Learned estimates of DFT results for known or invented materials:

Q: What does ML-r2SCAN+rVV10 and r2SCAN give for ScGeTe3 (P-31m)?
A: The electron polaron binding is 11 meV.

Task: estimate the ML-r2SCAN result for ordered Sn0.25Ge0.25Si0.5 (I-42d).
Answer: electron polaron binding 0 meV

Q: What does ML-r2SCAN+rVV10 and r2SCAN give for YMgScS4 (Imma)?
A: The electron polaron binding is 64 meV.

Task: estimate the ML-r2SCAN+rVV10 and r2SCAN result for Ca2CdCl6 (Fmmm).
Answer: electron polaron binding 97 meV

Q: What does ML-r2SCAN+rVV10 and r2SCAN give for ordered ZnSi1.5SnGe1.5As3.5P1.5 (P-1)?
A: The electron polaron binding is 5 meV.

Task: estimate the ML-r2SCAN+rVV10 and r2SCAN result for ordered Mg0.5Cd0.5S (P3m1).
Answer: electron polaron binding 31 meV

Q: What does ML-r2SCAN give for Ca2ThSi8O20 (I422)?
A: The electron polaron binding is 184 meV.

Q: What does ML-r2SCAN give for ordered MnTe0.25S0.75 (P-43m)?
A: The electron polaron binding is 37 meV.

Task: estimate the ML-r2SCAN+rVV10 and r2SCAN result for Tl2Sn2Se5 (P21/c).
Answer: electron polaron binding 24 meV

Q: What does ML-r2SCAN give for AlSb (P42/mnm)?
A: The electron polaron binding is 7 meV.

Task: estimate the ML-r2SCAN+rVV10 and r2SCAN result for Ca3ZnSe4 (P4/mmm).
Answer: electron polaron binding 41 meV

Task: estimate the ML-r2SCAN result for Bi12TeO20 (I23).
Answer: electron polaron binding 118 meV